Estimates, from a fitted model

compound | ML-estimated melting point T_m [K]
CuTiS3 1176
AlLa4S9Sb 1552
Rh3Sn7 1330
gold(III) iodide (AuI3) 504
Sr3MoO6 2267
Li3In3Bi2Se3S6 1060
K3PrI6 848
NaBi2 (space group Fd-3m, No. 227) 704
KNaCl2 949
SbI3O 494
Ce26Co8Ga9 888
Cs3LaF6 1155
Ta0.5Zr0.5C0.94 3789
Ho26Sn9Ru8 1521
V5Al3 1734
Tb5NiPb3 1559
ScSBr 1442
Pm2S3 (space group Im-3m) 2047
MnRhSn 1360
Eu2NI 1492
NdCdO3 1813
Dy26Ru8Al9 (space group P4/mbm) 1245
K3EuBr6 905
MnNb 2085
La3NiRh2 (space group Pnma, No. 62) 1144
Ga2Rh3Se2 1271
K4Bi2O5 992
Nd5Sb3 2159
Rb2Te2Se3 712
Sc6Al16Co7 1522
HSeCN 369
Gd3Tl 1558